Estimates, from a fitted model

Columns: ML-estimated band-gap energy [eV]; ML-estimated formation enthalpy [eV/atom]
La0.7In0.3Se | 1.47 -1.9
BaY2O4 | 5.22 -3.7
Ni0.99Mn0.01O | 3.76 -1.3
AlAg3P2 | 0.86 -0.19
Na3Nd(PO4)2 | 6.84 -2.9
K4CoPd3F14 | 2.16 -2.3
Co2Te3S8 | 1.34 -0.22
Ho4Ga0.96Al0.04SbS9 | 2.18 -1.7
LiTa2PO8 | 4.55 -2.9
Na10In6Se5S9 | 2.76 -1.1
Ta0.3P1.7Pd3S8 | 2.04 -0.44
CsLaSiSe4 | 3.04 -1.5
K2Dy1.7Gd0.3Ti3O10 | 3.36 -3.3
Sr5.64Cd0.36TeSe5 | 3.35 -2.2
Fe2Bi2PtSe6 | 0.46 -0.39
NaHoS1.4Se0.6 | 3.49 -2.0
KZn2Bi2S3Cl5 | 2.44 -1.1
Tl4WSe5 (P-1) | 1.52 -0.41
CsInFeS3 | 1.70 -1.0
BaDy2Ti3O10 | 3.32 -3.6
Li8N2O | 2.81 -0.9
K2.25Ti3Rb0.75Te11 | 0.56 -0.77
Zn0.5Co0.5WSe3 | 0.98 -0.53
MnTl0.9K0.1As3S6 | 1.74 -0.40
SiO1.99S0.01 | 8.55 -3.1
CsSnAuS3 | 2.44 -0.71
CaGe0.19Si0.81O3 | 6.41 -3.3
Ca4O36Ti2TmV6 | 2.49 -2.2
Eu2H3I | 2.03 -1.0
Ca2TaBi2N3O11 | 2.73 -1.6
La3AgSnS7 | 2.41 -1.7
Cs2Sn0.98Ga0.02I5.99 | 1.24 -1.1